Surrogate-model predictions

Compound  Functional  Remark  Result
cubic HfN(100)/fcc Pb(100) junction  surrogate r2SCAN+rVV10  -  ideal work of separation (W_sep) 1.32 J/m2
cubic LaRh2(111)/monoclinic MoO2(100) junction  surrogate r2SCAN+rVV10  -  ideal work of separation (W_sep) 2.06 J/m2
Pm-3m Pd3Sn(100) on Cmcm YGe3(010)  surrogate r2SCAN+rVV10  -  ideal work of separation (W_sep) 4.04 J/m2
Pnma ZrGe(110) on I4/mmm TiGa3(001)  surrogate r2SCAN+rVV10  -  ideal work of separation (W_sep) 2.47 J/m2
B2 TiTc(111)/cubic Si(111) junction  surrogate r2SCAN+rVV10  this method failed a lab check: work of separation  ideal work of separation (W_sep) 4.87 J/m2
hexagonal Co(10-10)/hexagonal NbSe2(0001) junction  surrogate r2SCAN+rVV10  -  ideal work of separation (W_sep) 1.47 J/m2
trigonal Ti2O(10-10)/CrB-type TaB(001) junction  surrogate r2SCAN+rVV10  -  ideal work of separation (W_sep) 5.09 J/m2
F-43m AlAs(111)B on P-3m1 Nd2O3(0001)  surrogate r2SCAN+rVV10  -  ideal work of separation (W_sep) 1.33 J/m2
fcc Ac(110)/cubic BP(110) junction  surrogate r2SCAN+rVV10  this method failed a lab check: work of separation  ideal work of separation (W_sep) 1.81 J/m2
Cu(111) on O-ended PdCoO2(0001) (delafossite structure)  surrogate r2SCAN+rVV10  this method has passed no lab check, and failed one on pairs that react  separation work 3.05 J/m2
trigonal Ho2O2Se(01-11)/rhombohedral Sb2Te3(0001) junction  surrogate r2SCAN+rVV10  -  ideal work of separation (W_sep) 0.29 J/m2
tetragonal Mo5Si3(101)/orthorhombic TlF(100) junction  surrogate r2SCAN+rVV10  this method failed a lab check: work of separation  ideal work of separation (W_sep) 0.94 J/m2
fcc Pd(111)/tetragonal MgF2(100) junction  surrogate r2SCAN+rVV10  this method failed a lab check: work of separation  ideal work of separation (W_sep) 0.46 J/m2
tetragonal CoPt(001)/fcc Cu(100) junction  surrogate r2SCAN+rVV10  -  ideal work of separation (W_sep) 3.6 J/m2
tetragonal MnGa(001)/tetragonal MoSi2(001) junction  surrogate r2SCAN+rVV10  -  ideal work of separation (W_sep) 3.55 J/m2
orthorhombic KNbO3(100)/PbFCl-type BaHCl(001) junction  surrogate r2SCAN+rVV10  -  ideal work of separation (W_sep) 0.18 J/m2
tetragonal Tb2O2Te(103)/β-BaCu4S3(011) junction  surrogate r2SCAN+rVV10  -  ideal work of separation (W_sep) 1.04 J/m2
L12 Ni3Si(110)/orthorhombic FeAl6(001) junction  surrogate r2SCAN+rVV10  -  ideal work of separation (W_sep) 4.93 J/m2
fcc Rh(111)/orthorhombic RuGa2(001) junction  surrogate r2SCAN+rVV10  this method failed a lab check: work of separation  ideal work of separation (W_sep) 4.71 J/m2
cubic LaTe(100)/hexagonal SrAg5(10-10) junction  surrogate r2SCAN+rVV10  -  ideal work of separation (W_sep) 1.06 J/m2
hexagonal GaN(11-20)/orthorhombic InS(100) junction  surrogate r2SCAN+rVV10  -  ideal work of separation (W_sep) 0.79 J/m2
B2 HoRh(111)/rhombohedral Bi2Te2S(0001) junction  surrogate r2SCAN+rVV10  this method failed a lab check: work of separation  ideal work of separation (W_sep) 1.86 J/m2
hexagonal Ru(0001)/rock-salt NdTe(100) junction  surrogate r2SCAN+rVV10  -  ideal work of separation (W_sep) 2.38 J/m2
tetragonal TaP(103)/tetragonal ZnCN2(110) junction  surrogate r2SCAN+rVV10  this method failed a lab check: work of separation  ideal work of separation (W_sep) 0.63 J/m2
W(110)/NaCl(110)  surrogate r2SCAN+rVV10  this method failed a lab check: a work of adhesion's change between two substrates  separation work 0.64 J/m2
413 MAX phase AlTi4N3(0001)/fcc Ag(110) junction  surrogate r2SCAN+rVV10  -  ideal work of separation (W_sep) 3.03 J/m2